Pnma TiSi(001) on P31c Si3N4(10-10); ML-r2SCAN+rVV10 with HSE06 band edges (remark: this method failed a lab check); electron barrier: 3.80 eV
a-SiO₂/a-HfO₂ interface with La–W oxide interlayer (cation ratio 50:50); ML-DFT-r2SCAN (remark: a learned potential made the glass; this method failed a lab check; the HfO2 is largely crystalline); threshold shift: -0.418 V
Ba5CaLuTe2Ru2O18 (Pm); ML-DFT-HSE06; electronic permittivity: 4.42
R-3m CdCl2(0001) on Fm-3m TiN(100); ML-r2SCAN+rVV10 (remark: this method failed a lab check); work of separation: 0.51 J/m²
IrSn₂ deposited on ZnS(001); ML-r2SCAN with HSE06 band edges (remark: this method failed a lab check); electron barrier: 1.60 eV
W in the Al matrix (T = 550 K); ML-DFT-r2SCAN; free energy of segregation to grain boundaries: -0.36 eV
monoclinic Li₂MgF₄(100) (No. 12); ML-DFT-r2SCAN; ionization energy: 8.69 eV
Ba2NbCrO6 (Fm-3m), Nb and Cr on each other's sites, charge: 0; ML-r2SCAN+U; energy to exchange two nearby atoms: 1.02 eV
Ti-terminated 312 MAX-type Ti₃SiC₂(0001)–Ru(0001) interface; ML-r2SCAN+rVV10 (remark: this method failed a lab check); work of separation: 5.67 J/m²
monoclinic K₄Ga₂O₅ (No. 14); ML-r2SCAN+U; hole mass: 15.9 m_e
Nb2RhPd (P4/mmm); ML-DFT-r2SCAN; estimated band gap: 0.00 eV
IrO₂ deposited on ZnS(001); ML-DFT-r2SCAN; interface energy: 0.09 J/m²
orthorhombic HfTeS₄ (No. 29); ML-r2SCAN+D4; static dielectric constant: 31.1
Cu(100) [Fm3̄m] covered by Sc₂Se₃(001) [Fddd], lattice match 2; ML-r2SCAN+rVV10 (remark: this method failed a lab check); work of separation: 1.33 J/m²
fluorite-type CoSi₂(111)–In(101) interface; ML-r2SCAN+rVV10 (remark: this method failed a lab check); work of separation: 1.81 J/m²
interface of β-Ga₂O₃ with β-AlIn₀.₂₅Ga₀.₇₅O₃ grown on β-Al₀.₂₅In₀.₂₅Ga₁.₅O₃(2̄01); an ML model of a dielectric-dependent hybrid + SOC (remark: this method failed a lab check); electron barrier from the first layer into the second: 0.66 eV
InP/In0.75Ga0.25As0.3125P0.6875 on CdS(001); ML-HSE06 + SOC (remark: this method failed a lab check); electron barrier from the first layer into the second: -0.08 eV
RbSmP4O12 (C2/c); ML-DFT-r2SCAN; shear modulus: 28.7 GPa
triclinic La₈AuTa₇O₃₂ (No. 1); ML-DFT-r2SCAN; bulk modulus: 138 GPa
Nb₀.₉Sr₀.₁O₂.₃₅ glass; ML-r2SCAN+rVV10 (remark: a learned potential made the glass); Young's modulus: 64 GPa
TiC(100)/monolayer WSSe (Se side down); ML-r2SCAN+rVV10; unrelaxed work of separation: 0.42 J/m²
W₂C(101) [Pbcn] covered by CuAlO₂(011̄2) [R3̄m]; ML-r2SCAN+rVV10 (remark: this method failed a lab check); work of separation: 2.20 J/m²
amorphous SiO₂–HfO₂ dielectric stack whose protactinium oxide interlayer contains 3.6×10¹⁴ cations per square centimetre; ML-DFT-r2SCAN (remark: a learned potential made the glass; this method failed a lab check; the HfO2 is largely crystalline); threshold shift: -0.213 V
PdNi3Sn4 (P-3m1), (01-11) surface; ML-DFT-r2SCAN; work function: 4.44 eV